Properties predicted by machine learning for real and hypothetical materials (not calculations)

At the ML-r2SCAN+U level, Sr6Sc2Mn2P2O19 in Fdd2 shows a formation enthalpy of -3.1 eV atom⁻¹.

According to ML-DFT-r2SCAN, CaPd2O2(NiO4) in Pnma has a formation enthalpy of -1.2 eV atom⁻¹.

According to ML-DFT-r2SCAN, Y10Mn9Cr5Si6 in Pm has a formation enthalpy of -0.3 eV atom⁻¹.

According to ML-DFT-r2SCAN, Ta2Pd9Zn in P4/mmm has a formation enthalpy of -0.5 eV atom⁻¹.

At the ML-optB86b-vdW level, HfSiW4O12 in P1 shows a formation enthalpy of -2.4 eV atom⁻¹.

According to ML-DFT-HSE06, SrBaMg4P4 in P-3m1 has a formation enthalpy of -1.1 eV atom⁻¹.

At the ML-DFT-r2SCAN level, KTaTl2SO3 in Pmn21 shows a formation enthalpy of -1.8 eV atom⁻¹.

According to ML-r2SCAN+rVV10, SrCaMgSbN in Cmc21 has a formation enthalpy of -1.1 eV atom⁻¹.

At the ML-DFT-r2SCAN level, Sn3Rh3Ca2 in Pmmm shows a formation enthalpy of -0.6 eV atom⁻¹.

According to ML-r2SCAN+rVV10, TiGeCl6 in P2 has a formation enthalpy of -1.5 eV atom⁻¹.

At the ML-DFT-r2SCAN level, TiNi4Au3 in I4/mmm shows a formation enthalpy of -0.1 eV atom⁻¹.

According to ML-r2SCAN+rVV10, Sn3MnPuS6 in R-3c has a formation enthalpy of -0.9 eV atom⁻¹.

According to ML-r2SCAN+D4, Sc2Ga2FeTe5Se in Pmmm has a formation enthalpy of -0.8 eV atom⁻¹.

At the ML-DFT-r2SCAN level, NiIn2O4 in P1 shows a formation enthalpy of -1.6 eV atom⁻¹.

At the ML-DFT-r2SCAN level, YBe2C4 in Cmcm shows a formation enthalpy of -0.1 eV atom⁻¹.

At the ML-DFT-r2SCAN level, La2AuGe2 in C2/m shows a formation enthalpy of -0.9 eV atom⁻¹.